Rough figures, taken from calculations and perturbed at random

Formula & Symmetry & System & Theory & Remark & Result \\
\hline
bixbyite Y2O3 & - & N_O with a neighbouring V_O carrying total charge -1 & approximate r2SCAN & At the highest saddle the closed shell isn't the lowest electronic state & diffusion barrier (in all three dimensions) 2.28 eV \\
CdTe & - & H in interstitial configuration with charge -1, zinc-blende & approximate r2SCAN & - & rate-limiting migration barrier (in all three dimensions) 0.52 eV \\
zinc-blende AlAs & - & Hf on Al moving with a neighbouring V_Al in the -2 charge state & approximate HSE06 & - & long-range migration barrier (in all three dimensions) 1.72 eV \\
Al2O3 & - & interstitial Cu atom in charge state +1, corundum & approximate HSE06 & - & diffusion barrier (within the (0 0 1) plane) 1.87 eV \\
ZrO2 & - & Ni(i)^+2, monoclinic & approximate r2SCAN & At the highest saddle the closed shell isn't the lowest electronic state; If the spin changes on the way, to 2 unpaired electrons, the barrier in r2SCAN could be as low as 3.06 eV; If the spin changes on the way, to 2 unpaired electrons, the barrier in HSE06 could be as low as 2.79 eV & migration barrier (within the (1 0 0) plane) 3.5 eV \\
β-Ga2O3 & - & Si_i [+4] & approximate r2SCAN & In r2SCAN a form with the displaced host atom further from the guest, or the host further rearranged, lies up to 0.2 eV below the lowest compact form & migration barrier (along [0 0 1]) 2.03 eV \\
GaAs & F-43m & Mo migration by the interstitial mechanism, zinc-blende, charge 0 & approximate r2SCAN & If the spin changes on the way, to 4 unpaired electrons, the barrier in r2SCAN could be as low as 1.26 eV; If the spin changes on the way, to 4 unpaired electrons, the barrier in HSE06 could be as low as 1.27 eV; If the spin changes on the way, to 2 unpaired electrons, the barrier in r2SCAN in the smaller cell could be as low as 1.69 eV & migration barrier (in all three dimensions) 2.58 eV \\
Ge & Fd-3m & Te migration by the vacancy mechanism, diamond-cubic, on Ge's site, paired with a vacancy of Ge, charge -2 & approximate HSE06 & - & hopping barrier for long-range diffusion (in all three dimensions) 1.06 eV \\
C & - & Ge on interstitial sites in charge state 0, diamond-cubic, unpaired electrons: 2 & approximate HSE06 & If the spin changes on the way, to 0 unpaired electrons, the barrier in r2SCAN could be as low as 7.22 eV, or lower if opposite spins part; If the spin changes on the way, to 0 unpaired electrons, the barrier in HSE06 could be as low as 7.20 eV, or lower if opposite spins part & migration barrier (in all three dimensions) 8.23 eV \\
fcc Au & - & Mg_Au bound to a nearest-neighbour Au vacancy & approximate r2SCAN & - & activation energy for migration (in all three dimensions) 0.14 eV \\
WS2 & - & interstitially diffusing As in charge state -1, bulk 2H & approximate r2SCAN & In r2SCAN a form with the displaced host atom further from the guest, or the host further rearranged, lies up to 0.3 eV below the lowest compact form & migration barrier (within the (0 0 1) plane) 1.04 eV \\